| formula | symmetry | system | theory | remark | result |
|---|---|---|---|---|---|
| In0.5Ga0.5As0.0625Sb0.9375/In0.125Al0.75Ga0.125Sb grown on In0.125Al0.875Sb(110) | - | - | ML-HSE06 with spin–orbit coupling | this method failed a lab check | band offset VBM(first layer) − VBM(second layer) 0.38 eV |
| Mo0.62Nb0.2Ti0.11Al0.07 amorphous alloy | - | - | ML-r²SCAN | a learned potential made the glass | formation energy per atom 0.17 eV atom⁻¹ |
| GaPSe3 | C2/m | (110) facet, from the bulk band edges | ML-r2SCAN+rVV10 | - | valence band maximum below the vacuum level 5.56 eV |
| film of Fm-3m Rb2PtCl6(110) on P6_3mc AlN(11-20) | - | - | ML-r2SCAN+rVV10 | this method failed a lab check | interface separation energy 0.40 J/m2 |
| Ba3In2Sn7 | R-3m | - | ML-r²SCAN | - | ΔEf -0.43 eV atom⁻¹ |
| two-layer SrHBr | - | - | ML-r2SCAN+rVV10 | this method failed a lab check | separation work 0.320 J/m2 |
| CdBr2·H2S | C2/m | - | ML-HSE06 | - | predicted energy gap 4.04 eV |
| amorphous yttrium zirconium oxynitride (Zr/(Y+Zr) = 0.28, N/(N+O) = 0.44) | - | - | ML-r2SCAN+rVV10 | a learned potential made the glass | tensile modulus 114 GPa |